Machine-learning estimates, not calculations

| Formula | Method | Remark | Work of separation [J/m²] |
|---|---|---|---|
| orthorhombic Ca2SnO4(010) covered by fcc Pd(100) | ML-predicted r²SCAN+rVV10 | this method failed a lab check: work of separation | 1.72 |
| monoclinic YTaO4(010) covered by fluorite-type PrH2(111) | ML-predicted r²SCAN+rVV10 | this method failed a lab check: work of separation | 1.12 |